TiMn2ScS6 [R3]
functional: ML-DFT-r2SCAN
modulus of rigidity (G): 31 GPa

Al2Ir2Eu [I4/mmm]
functional: ML-DFT-PBEsol
room-temperature resistivity: 18 μΩ cm